According to ML-r2SCAN+rVV10, ZrHfAs2Se2(110) surface (Imm2) has an electron work function of 4.93 eV.
At the ML-r2SCAN level, CuGePS (Pca2_1) shows a mh* of 0.59 m₀.
According to ML-r2SCAN, a dilute Cu solute in Ir (Fm-3m) has an enthalpy of solution from the pure element of 0.48 eV.
According to ML-r2SCAN, Ag as a dilute alloying solute in molybdenum (Im-3m) has an enthalpy of solution from the pure element of 1.98 eV.
At the ML-r2SCAN level, BeTe(001) with an YIr2 overlayer shows an interface energy of 0.41 J/m^2.
According to ML-r2SCAN+rVV10, amorphous Co57Ca28Al15 oxide (remark: a learned potential made the glass) has an E-modulus of 87 GPa.
According to ML-r2SCAN, Zr2CaTeO8 (Cmmm) has an ion-clamped dielectric constant of 4.06.
According to ML-RPBE, Ni6Zn3Hf3Ge10B4(0001) surface (P6_3/mmc) has an Ead of H using RPBE of -0.10 eV.